Values estimated by a neural network for real and hypothetical materials (not first-principles results):

Cs2LiGaSb2 (space group Ibam) | ML-r²SCAN+rVV10 | mean electron effective mass: 0.67 electron masses
PbLu2S4 (space group Fd-3m) | ML-r²SCAN+rVV10 | mean electron effective mass: 0.65 electron masses
KCeBiTe₂S₂ (space group P2₁, No. 4) | ML-r²SCAN+rVV10 | mean electron effective mass: 31 electron masses
BaB2O4 (space group Pbcn) | ML-r2SCAN meta-GGA | mean electron effective mass: 0.54 electron masses
Ni₂InAlO₅ (space group C2, No. 5) | ML-r²SCAN+U | mean electron effective mass: 0.35 electron masses
YbNiGaO4 (space group R3m) | ML-r²SCAN+U | mean electron effective mass: 30 electron masses
BaZnMnF₆ (space group P312, No. 149) | ML-r²SCAN+U | mean electron effective mass: 0.55 electron masses
TlPr₃O₆ (space group Cmc2₁, No. 36) | ML-r2SCAN meta-GGA | mean electron effective mass: 0.56 electron masses
GaAsO₃ (space group Pcca, No. 54) | ML-r2SCAN meta-GGA | mean electron effective mass: 0.42 electron masses
Hg₂P₈Se₃Br₂ (space group Pbcm, No. 57) | ML-r²SCAN+rVV10 | mean electron effective mass: 0.68 electron masses
BaRe2O8 (space group P-3m1) | ML-r²SCAN+rVV10 | mean electron effective mass: 2.29 electron masses
FeAs₃O₆ (space group Cmc2₁, No. 36) | ML-r²SCAN+U | mean electron effective mass: 17.0 electron masses